# Machine-learning estimates for real and hypothetical materials

ML-r²SCAN+rVV10 with HSE06 band edges gives a ZnAl₂S₄(100)/Ca₂GeO₄(100) junction a valence band offset ΔEv (positive if lower in the substrate) of 0.8 eV. ML-r²SCAN+rVV10 predicts that amorphous 34.2Al₂O₃-65.8GeO₂ (mol%) (remark: a learned potential made the glass) has an energy of formation ΔEf of -2.4 eV per atom. ML-r²SCAN with hybrid band edges predicts that the Ge–a-Ta₀.₇Hf₀.₃O₂.₃₅ interface (remark: a learned potential made the glass; this method failed a lab check) has a conduction band offset (CBO, the insulator relative to the semiconductor) of 1.9 eV. an ML model of a dielectric-dependent hybrid with spin–orbit coupling gives β-Al0.5In0.5GaO3/β-Al1.25In0.5Ga0.25O3 on β-Al0.75In0.5Ga0.75O3(−201) (remark: this method failed a lab check) a valence band offset ΔEv (positive if lower in the second layer) of 0.3 eV.